- IrP$_2$O$_7$ (Pa$\bar{3}$, #205): ML-r2SCAN+rVV10 heat of formation -1.83 eV/atom
- In9Sb8N (P1): ML-r²SCAN heat of formation -0.15 eV/atom
- Mn$_2$CrCu$_{12}$Ni$_2$Ir (Amm2, #38): ML-r²SCAN heat of formation -0.01 eV/atom
- Sc$_8$WN$_{10}$ (R32, #155): ML-r²SCAN heat of formation -1.86 eV/atom
- Ag$_3$Mg$_2$CrTe$_6$ (C2/m, #12): ML-r2SCAN+rVV10 heat of formation -0.41 eV/atom
- LiAgCeCl6 (P-31c): ML-r2SCAN+rVV10 heat of formation -1.89 eV/atom
- Cs4Sr3CrFe2I10F8 (Cm): ML-r2SCAN+U+rVV10 heat of formation -2.27 eV/atom
- La3PbO (Imm2): ML-r2SCAN+rVV10 heat of formation -1.60 eV/atom
- Ho2AuIn3 (P4mm): ML-r²SCAN heat of formation -0.64 eV/atom
- Sr$_4$ZnFe$_2$CuO$_{12}$ (P2$_1$, #4): ML-r2SCAN+U heat of formation -1.98 eV/atom
- Cs$_2$ThZrTeO$_6$ (C2/c, #15): ML-r2SCAN+U heat of formation -2.73 eV/atom
- Hf$_2$Er$_2$Mo (R$\bar{3}$m, #166): ML-r²SCAN heat of formation 0.05 eV/atom